However they are worded, all statements below give machine-learned estimates of the named method's results, not calculations or measurements. Some random noise has been added.

According to ML-estimated r2SCAN, the segregation energy per dopant atom for the W_i defect at the interface between Zr6FeAl2 (relaxed from COD 8104156) and Si(001) (remark: an idealized interface) equals -2.3 eV.
The predicted best-site segregation energy (interface minus semiconductor interior) for the N interstitial sitting between the Pt2Si film and the Si(111) surface (remark: an idealized interface), using ML-estimated r2SCAN, is -1.00 eV.
Applied to interstitial Sc where YGa6 meets Ge(001) (remark: an idealized interface), ML-estimated r2SCAN gives the segregation energy (energy change on moving the dopant from inside the semiconductor to its most stable interface site) as about -1.64 eV.
In the case of C occupying one Si site at the boundary between Si(110) and a film of HfGe2 (remark: an idealized interface), the minimum segregation energy (interface minus semiconductor interior, at the most favourable site) from ML-estimated r2SCAN is -0.77 eV.
The ML-estimated r2SCAN result for the interfacial segregation energy of Sn on the Si sublattice at the interface of Ru on SiGe(001) (remark: an idealized interface) is -0.4 eV.
Within the ML-estimated r2SCAN approximation, the segregation energy (negative when the best interface site is more stable than a site inside the semiconductor) for an extra C atom between lattice sites at the LuSi/SiGe(001) interface (remark: an idealized interface) takes the value -2.79 eV.
For a system consisting of vanadium at an interstitial site at the interface that Si(111) forms with ScNi2Ga (relaxed from COD 1523490) (remark: an idealized interface), the ML-estimated r2SCAN bulk-to-interface transfer energy (dopant energy at the best interface site minus that in the semiconductor) is about -2.1 eV.
The entry for an interface between Re and SiGe(110) containing an extra W atom between lattice sites (remark: an idealized interface) records the ML-estimated r2SCAN segregation energy per dopant atom as -2.9 eV.
Within the ML-estimated r2SCAN approximation, the bulk-to-interface transfer energy (dopant energy at the best interface site minus that in the semiconductor) for In occupying one Si site in the interfacial region of Pd2As/Si(001) (remark: an idealized interface) takes the value -1.4 eV.
Within the ML-estimated r2SCAN approximation, the solute segregation energy (energy with the dopant at its preferred interface site less that with it in the semiconductor) for one Ti atom in an interstitial position at the interface that Ge(111) forms with Ta5Sb4 (remark: an idealized interface) takes the value -2.6 eV.
The predicted interface segregation energy (referenced to the dopant inside the semiconductor, negative if the best interface site attracts it) for an interface between TaGe2 and Ge(110) containing As occupying one Ge site (remark: an idealized interface), using ML-estimated r2SCAN, is -1.0 eV.
